Machine-learning estimates, not calculations

| formula | functional | remark | work of separation [J/m²] |
|---|---|---|---|
| Co(0001) on YB-ended YB2(11−21) (aluminium diboride structure) | ML-r²SCAN+rVV10 | this method has passed no lab check, and failed one on pairs that react | 3.87 |